ML estimates (not simulated directly).

Calculations on the (211) surface of Cs2MgHgBr6 (Fm-3m) with ML-r²SCAN+rVV10 yield an ionization potential of 6.7 eV.
With ML-r2SCAN, we obtain for the (101) surface of Be2SiCN4 (I-42m) an ionization potential of 5.9 eV.
Calculations on the (131) surface of Ca5ZnO6 (C2/m) with ML-r2SCAN yield an ionization potential of 4.3 eV.
With ML-r²SCAN+rVV10, we obtain for the (110) facet of MgLi2GeS4 (I-42m) an ionization potential of 6.3 eV.
With ML-r²SCAN+rVV10, we obtain for the (100) surface of CN7 (I-42m) an ionization potential of 7.6 eV.
Calculations on the (0001) facet of BaCN2 (R-3c) with ML-r2SCAN yield an ionization potential of 3.8 eV.
With ML-r²SCAN+rVV10, we obtain for the (112) facet of AlAgSe2 (P-4m2) an ionization potential of 5.9 eV.
Calculations on the (211) facet of AlPS4 (P-42c) with ML-r2SCAN yield an ionization potential of 6.3 eV.